# Estimates from a network trained on simulations

According to ML-r2SCAN+U, Mn3Nb2Sn3Sb4O24 (space group P1) (at 300 K) has an isotope-pure lattice thermal conductivity (LTC) of 6.4 W/m·K.
According to ML-r²SCAN, Li6SrRb2P4 (space group #15) (temperature: 300) has a mean κ_lat at 300 K with no phonon–isotope scattering (r2SCAN phonon BTE) of 1.56 W/m·K.
According to ML-r²SCAN, AlPtBiO6 (space group #149) (calculated at 300 K) has an isotope-pure lattice thermal conductivity (LTC) of 16.1 W/m·K.
At the ML-r²SCAN level, NiCu2GeO4 (space group #10) (calculated at 300 K) shows an isotope-pure lattice thermal conductivity (LTC) of 28.4 W/m·K.
According to ML-r2SCAN+rVV10, Be8Mg2C5 (space group #139) (temperature: 300) has a mean κ_lat at 300 K with no phonon–isotope scattering (r2SCAN phonon BTE) of 25.1 W/m·K.
According to ML-r²SCAN, Na3AsO3S (space group #161) (temperature: 300) has a mean κ_lat at 300 K with no phonon–isotope scattering (r2SCAN phonon BTE) of 1.22 W/m·K.
At the ML-r²SCAN level, Al3AgAs2Se2 (space group #115) (calculated at 300 K) shows an isotope-pure lattice thermal conductivity (LTC) of 2.65 W/m·K.
According to ML-r2SCAN+U, NaCaFeF6 (space group P212121) (at 300 K) has an isotope-pure lattice thermal conductivity (LTC) of 1.24 W/m·K.
At the ML-r²SCAN level, Rh2HgSe4 (space group #227) (calculated at 300 K) shows an isotope-pure lattice thermal conductivity (LTC) of 4.3 W/m·K.
According to ML-r²SCAN, V3YN6 (space group #11) has a mean κ_lat at 300 K with no phonon–isotope scattering (r2SCAN phonon BTE) of 3.5 W/m·K.
At the ML-r²SCAN level, Hf3Fr2OF12 (space group #166) (calculated at 300 K) shows an isotope-pure lattice thermal conductivity (LTC) of 1.30 W/m·K.
At the ML-r2SCAN+rVV10 level, Ga12HgCs4Sb6P4 (space group #217) (temperature: 300) shows a mean κ_lat at 300 K with no phonon–isotope scattering (r2SCAN phonon BTE) of 3.5 W/m·K.
According to ML-r²SCAN, EuYMo2Se4S4 (space group P-1) (at 300 K) has an isotope-pure lattice thermal conductivity (LTC) of 1.23 W/m·K.
According to ML-r²SCAN, SnKClO6 (space group #182) (calculated at 300 K) has an isotope-pure lattice thermal conductivity (LTC) of 2.94 W/m·K.
At the ML-r²SCAN level, In2SiS (space group #122) (calculated at 300 K) shows an isotope-pure lattice thermal conductivity (LTC) of 9.6 W/m·K.
According to ML-r²SCAN, K3Cs9Te4Se2O18 (space group #51) has a mean κ_lat at 300 K with no phonon–isotope scattering (r2SCAN phonon BTE) of 0.44 W/m·K.